Estimates for ideal, clean interfaces

estimated r2SCAN+rVV10 gives SrTiO₃ (110) [Pm3̄m] on top of Ba₄Sb₂O (101) [I4/mmm] a work of separation of 0.77 J/m^2. estimated r2SCAN+rVV10 predicts that Pd₃P₂S₈ (0001) [P3̄m1] on top of YOF (0001) [R3̄m] has a work of separation of 0.11 J/m^2. estimated r2SCAN+rVV10 predicts that Ni₃Sn₄ (001) [C2/m] on top of Ni₃P (100) [I4̄] has a work of separation of 2.8 J/m^2. estimated r2SCAN+rVV10 predicts that BaNiF₆ (112̄0) [R3̄m] on top of SiO₂ (101) [I4̄2d] has a work of separation of 1.31 J/m^2. estimated r2SCAN+rVV10 gives Yb (100) [Fm3̄m] on top of YbIn (100) [Pm3̄m] a work of separation of 2.41 J/m^2. estimated r2SCAN+rVV10 gives NiAs (101̄0) [P6₃/mmc] on top of Sr (0001) [P6₃/mmc] a work of separation of 2.22 J/m^2. estimated r2SCAN+rVV10 predicts that RbTbS₂ (101̄4) [R3̄m] on top of Cu₂SiS₃ (010) [Cc] has a work of separation of 0.58 J/m^2. estimated r2SCAN+rVV10 gives YMg (110) [Pm3̄m] on top of Sr₃BiN (110) [Pm3̄m] (remark: this method failed a lab check: work of separation) a work of separation of 0.96 J/m^2. estimated r2SCAN+rVV10 predicts that RhTe (101̄0) [P6₃/mmc] on top of Pd₂Si (101̄0) [P6̄2m] has a work of separation of 1.74 J/m^2. estimated r2SCAN+rVV10 predicts that C2/m BaBiO3(111) on P-3m1 SrMg2N2(0001) has a work of separation of 1.25 J/m^2. estimated r2SCAN+rVV10 predicts that Au (111) [Fm3̄m] on top of CuMnAs (100) [P4/nmm] has a work of separation of 2.24 J/m^2. estimated r2SCAN+rVV10 gives Pa-3 RuS2(100) on Pnma Sr2Sn(001) a work of separation of 1.17 J/m^2. estimated r2SCAN+rVV10 predicts that Fd-3m MgCu2(100) on Pnma Cr3C2(001) has a work of separation of 3.09 J/m^2. estimated r2SCAN+rVV10 gives PtSn (101̄0) [P6₃/mmc] on top of CuAlSe₂ (103) [I4̄2d] (remark: this method failed a lab check: work of separation) a work of separation of 0.89 J/m^2. estimated r2SCAN+rVV10 predicts that Cu (001)/TaN-terminated TaN (112̄1) (ε-TaN type) (remark: this method has passed no lab check, and failed one on pairs that react) has a work of separation of 2.65 J/m^2. estimated r2SCAN+rVV10 predicts that NdPt₂ (100) [Fd3̄m] on top of Cu₆Sn₅ (001) [C2/c] has a work of separation of 2.73 J/m^2.